Machine-learning estimates, not calculations

## wurtzite GaN, complex of an extra, interstitial Co atom and a Ga interstitial
surrogate HSE06 results
binding energy of the +1 complex: 0.46 eV

## monoclinic HfO2, Lu substituting for Hf with substitutional C on the Hf site as its nearest neighbour
estimated HSE06 results
remark: shallow levels aren't counted
transition level for -1/-3 relative to the VBM: 4.43 eV

## 4H-SiC, nearest-neighbour configuration of substitutional Ge on the Si site and the Ag-on-Si substitution
ML-HSE06 results
reaction energy gain for Ag_Si(-3) + Ge_Si(0) → Ag_Si–Ge_Si(-3): -0.15 eV

## β-Ga2O3, Pd_i in the +2 charge state
ML-predicted r2SCAN results
migration barrier: 0.84 eV

## 2H-AlN, Sr_Al-Cl_i pair
ML-HSE06 results
remark: shallow levels aren't counted
+1/0 thermodynamic level (from VBM): 0.82 eV

## Al2O3 [C2/m], Ta migration by the interstitial mechanism, θ-phase, charge +2
surrogate r2SCAN results
migration barrier: 1.38 eV

## monoclinic ZrO2, O interstitial immediately neighbouring a single Li atom replacing Zr
ML-predicted HSE06 results
energy gain upon Li_Zr(-3) + O_i(-2) → Li_Zr–O_i(-5): -0.64 eV